Surrogate-model predictions

A complex of B substituting for C and I in place of one Si atom in 4H-SiC was studied in ML-predicted HSE06, where its binding energy (positive if they attract) (B_C(-1) + I_Si(0) → B_C–I_Si(-1)) equals 1 eV.
Within ML-HSE06, the Br_N-Zr_Si complex in beta-Si3N4 [P63/m] is found to have an energy released by the reaction Br_N(+1) + Zr_Si(0) → Br_N–Zr_Si(+1) of 1.12 eV.
A Nb_W substitution beside C at a Se site in 2H-WSe2 was studied in surrogate HSE06, where its energy released by the reaction C_Se(-1) + Nb_W(-1) → C_Se–Nb_W(-2) equals -0.65 eV.
Substitutional Cl on the O sublattice next to a H_i interstitial in anatase (TiO2) was studied in surrogate HSE06, where its Fermi-level-dependent binding energy at the host's own trapped hole's level equals -0.42 eV.
Within surrogate HSE06, one Li atom in place of a host Ga atom and Re at a site normally held by Ga side by side in wurtzite GaN is found to have a pair binding energy (Li_Ga(-2) + Re_Ga(+1) → Li_Ga–Re_Ga(-1)) of 1.29 eV.
Within ML-estimated HSE06, the nearest-neighbour pair of the Sr-on-Al substitution and Zr on the Al sublattice in θ-Al2O3 [C2/m] is found to have an equilibrium binding energy at the valence band's top of -0.17 eV.
F on O's site next to Zr on Mg's site in rock-salt MgO was studied in estimated HSE06, where its charge-neutral pair binding energy equals 0.73 eV.
As substituting for Si next to interstitial H in Si2N2O [Cmc21] was studied in estimated HSE06, where its complex binding energy for total charge -2 equals 0.14 eV.
An interstitial Mn atom and an interstitial Cr atom side by side in diamond cubic Si [Fd-3m] was studied in estimated HSE06, where its binding energy (positive if they attract) (Cr_i(+1) + Mn_i(0) → Cr_i–Mn_i(+1)) equals 0.94 eV.
Within ML-HSE06, the Re_Ge-H_i complex in germanium is found to have a neutral-state association energy of 1.78 eV.
N on the S site paired with a V_Mo vacancy in 2H-MoS2 was studied in surrogate HSE06, where its charge-conserving binding energy for N_S(0) + v_Mo(0) → N_S–v_Mo(0) equals 0.45 eV.
A nearest-neighbor pair of interstitial N and N replacing an O atom in monoclinic HfO2 was studied in ML-HSE06, where its binding energy (positive if they attract) (between neutral defects) equals 2.47 eV.